Estimates for ideal, clean interfaces

Task: estimate the ML-estimated r2SCAN+rVV10 result for the NbRh3(110)/α-W(111) interface.
Answer: interfacial work of separation 5.88 J m-2

Task: estimate the ML-estimated r2SCAN+rVV10 result for Pnma CaZrO3(001) on P-62m SrP(10-10).
Answer: interfacial work of separation 1.22 J m-2

Q: What does ML-estimated r2SCAN+rVV10 give for the Ti2C(100)/Pd(100) interface?
A: The interfacial work of separation is 4.21 J m-2.

Task: estimate the ML-estimated r2SCAN+rVV10 result for the HfB12(100)/MgSe(100) interface (remark: this method failed a lab check: work of separation).
Answer: interfacial work of separation 0.96 J m-2

Task: estimate the ML-estimated r2SCAN+rVV10 result for Pm-3m HoMg(100) on Fm-3m La(100).
Answer: interfacial work of separation 1.93 J m-2

Task: estimate the ML-estimated r2SCAN+rVV10 result for the ZrSiS(001)/Ca2Ta2O7(100) interface (remark: this method failed a lab check: work of separation).
Answer: interfacial work of separation 0.85 J m-2

Task: estimate the ML-estimated r2SCAN+rVV10 result for C2/m MgV2O6(10-1) on I4/mmm Li2CN2(100).
Answer: interfacial work of separation 1.01 J m-2

Q: What does ML-estimated r2SCAN+rVV10 give for the TaS3(10-1)/Mo3Ge(110) interface?
A: The interfacial work of separation is 2.33 J m-2.